Estimated by a model fitted to DFT

Formula, Method, Remark, Result
CuPd(110) on Sc2O3(110) (bixbyite structure), surrogate r2SCAN+rVV10, this method failed a lab check: a work of adhesion's change between two substrates, reversible work per unit area to separate the interface into two free surfaces 1.2 J m⁻²
Pd(001) in contact with shcherbinaite-structured V2O5(001), surrogate r2SCAN+rVV10, this method failed a lab check: a work of adhesion's change between two substrates, reversible work per unit area to separate the interface into two free surfaces 1 J m⁻²
orthorhombic Nb2B3(010)/cubic MgAu(110), surrogate r2SCAN+rVV10, -, work per unit area to separate the interface into two free surfaces 2.8 J m⁻²
hexagonal LaCu2(0001)/orthorhombic ScGe(001), surrogate r2SCAN+rVV10, -, work per unit area to separate the interface into two free surfaces 2.4 J m⁻²